Machine-learning estimates, not calculations

CdTe, Si_Te–V_Te pair carrying total charge 0, zinc-blende by surrogate r2SCAN → migration barrier 1.33 eV
In2O3 [Ia-3], Co(i) in charge state 0, bixbyite by surrogate HSE06 → kinetic barrier to long-range diffusion 0.62 eV
zinc-blende GaP, Ta on Ga moving with a neighbouring V_Ga, q = -2 by estimated r2SCAN → migration barrier 2.16 eV
ZrO2 [P42/nmc], N migration by the vacancy mechanism, tetragonal, on O's site, paired with a vacancy of O, charge +1 by estimated HSE06 → migration enthalpy 1.15 eV
Al2O3 [R-3c], interstitial Ru diffusion, corundum, charge 0 by ML-r2SCAN → kinetic barrier to long-range diffusion 2.46 eV
La2O3 [P-3m1], P_O–V_O complex in the +3 charge state, hexagonal by ML-r2SCAN → migration barrier 1.38 eV
AlAs [F-43m], S_As with a neighbouring V_As with charge 0, zinc-blende by estimated HSE06 → migration enthalpy 2.54 eV